# Properties predicted by machine learning

[ML-DFT (r2SCAN)] BaSr3Lu3InO10 in P-1: elastic constant (C11) = 212 GPa
[ML-DFT (r2SCAN)] Er2Ge2Si in P4/mbm, no. 127: permittivity at 633 nm (ε1) = -1.9
[ML-DFT (r2SCAN)] Sc2Se2S in Cmcm, no. 63: birefringence = 0.152
[ML-r2SCAN + spin-orbit coupling] Cs2KScCl6 in Fm-3m: conduction spin splitting = 0.0 meV
[ML-DFT (r2SCAN)] SnIn12Au7 in R-3, no. 148: states at Fermi level with spin-orbit coupling = 0.365 per eV per atom
[ML-r2SCAN+rVV10 and r2SCAN] Sr3Sb2Te2S4 in R-3m: hole Frohlich coupling = 2.47
[ML-DFT (r2SCAN)] Ag2LiGe in Fm-3m, no. 225: highest phonon frequency = 304 cm-1
[ML-DFT (r2SCAN)] Ga2Rh2ZrMg in P-3m1, no. 164: plasmonic quality −ε1/ε2 at 633 nm = 0.14
[ML-DFT (r2SCAN)] Pt4OsFe3V6C2 in P-62m, no. 189: net moment = 0.009 μB per atom
[ML-DFT (r2SCAN)] Cu4Sr2Ge3Sb in P-4m2, no. 115: resistivity times mean free path = 15.5 ×10⁻¹⁶ Ω m²
[ML-DFT (r2SCAN)] Sr2LaTaN4 in Pmn21, at 300 K: isochoric heat capacity = 1.73 MJ/(m³ K)
[ML-DFT (r2SCAN)] RbFr2O3N in I4cm, no. 108: cohesive energy = 3.30 eV/atom
[ML-r2SCAN shifted to the HSE06 gap] LaDy3Se7 in P2_1/c, no. 14: birefringence at 589 nm = 0.91
[ML-r2SCAN+U and HSE06] MnSe2O7 in Fdd2, no. 43: largest longitudinal d = 13.2 pC/N
[ML-DFT (r2SCAN)] LaAl3S6 in C2/m: hole Frohlich coupling = 2.34
[ML-DFT (r2SCAN)] CaGe in Cmcm, no. 63: resistivity times mean free path = 29.1 ×10⁻¹⁶ Ω m²
[ML-DFT (r2SCAN)] ScCr2Pd9 in P4/mmm: mean sound speed = 2.70 km/s
[ML-r2SCAN+rVV10] film of rhombohedral BaTiO3(11-20) on orthorhombic Ca2SnO4(010), lattice match 2: interface dipole = 0.24 eV
[ML-DFT (r2SCAN)] VCaSrO4F in Pbcm, no. 57: elastic constant (C66) = 34.6 GPa
[ML-r2SCAN+rVV10] HgCaRbBr5 in C2/c, no. 15: predicted least direct gap with spin-orbit coupling = 2.75 eV
[ML-r2SCAN + spin-orbit coupling] LiAlReH3Ir2Cl6 in P-1, no. 2: conduction spin splitting = 0.0 meV
[ML-r2SCAN+rVV10] amorphous Si89Lu11 oxide (remark: a learned potential made the glass): mean bond length = 1.710 Å
[ML-DFT (r2SCAN)] IrCo19Y4 in Cmmm, no. 65: interband ε2 (1.25 eV) = 35.7
[ML-r2SCAN+U] BaSr2Gd12W9O36 in R-3m: vibrational free energy (50 K) = 56.3 meV/atom